## CaBe₄CN₂ (#164), diffusion of interstitial nitrogen, path: the easiest
ML-HSE06 on a learned potential's paths results
E_mig: 1.35 eV

## Fr₂Ti₆O₁₃ (#12), francium vacancy (V_Fr) diffusion, ion charge: 2, path: the easiest
ML-r2SCAN+U on a learned potential's paths results
E_mig: 1.27 eV

## BaYCuO₃ (#11), oxygen vacancy (V_O) diffusion, ion charge: -2, path: the easiest
ML-HSE06 on a learned potential's paths results
E_mig: 0.76 eV

## Sc₂Ti₂O₇ (#227), scandium vacancy (V_Sc) diffusion, ion charge: 3, path: the easiest
ML-r2SCAN on a learned potential's paths results
E_mig: 1.77 eV

## La₄Y₃S₈ (#12), sulfur vacancy (V_S) diffusion, path: the easiest
ML-r2SCAN+rVV10 on a learned potential's paths results
E_mig: 2.25 eV

## HgZn7Te8 (F-43m), Zn migration by the vacancy mechanism, charge: 2, path: the easiest
ML-HSE06 on a learned potential's paths results
E_mig: 1.31 eV

## Ni3(VO4)2 (P21/c), Ni migration by the vacancy mechanism, charge: 2, path: the easiest
ML-r2SCAN+U on a learned potential's paths results
E_mig: 1.35 eV

## cubic double perovskite strontium nickel molybdate, strontium vacancy (V_Sr) diffusion, ion charge: 2, path: the easiest
ML-r2SCAN+U on a learned potential's paths results
E_mig: 3.49 eV

## In2SiO5 (Pnma), O migration by the vacancy mechanism, charge: -2, path: the easiest
ML-r2SCAN on a learned potential's paths results
E_mig: 0.79 eV

## Li₂MgGe₃ (#63), magnesium vacancy (V_Mg) diffusion, path: the easiest
ML-r2SCAN on a learned potential's paths results
E_mig: 0.58 eV

## calcium metaphosphate (#60), calcium vacancy (V_Ca) diffusion, ion charge: 2, path: the easiest
ML-HSE06 on a learned potential's paths results
E_mig: 1.63 eV

## Ca₂Rh₃Al (#166), calcium vacancy (V_Ca) diffusion, path: the easiest
ML-r2SCAN on a learned potential's paths results
E_mig: 0.80 eV

## Bi₃S₄ (#176), diffusion of interstitial sulfur, path: the easiest
ML-r2SCAN on a learned potential's paths results
E_mig: 0.51 eV

## SrGeP4O12 (Cmce), Sr migration by the vacancy mechanism, charge: 2, path: the easiest
ML-r2SCAN on a learned potential's paths results
E_mig: 2.38 eV

## Ta₄O₃N (#221), diffusion of interstitial nitrogen, path: the easiest
ML-r2SCAN on a learned potential's paths results
E_mig: 1.37 eV

## Bi₃PS₂O₅ (#129), oxygen vacancy (V_O) diffusion, ion charge: -2, path: the easiest
ML-HSE06 on a learned potential's paths results
E_mig: 0.46 eV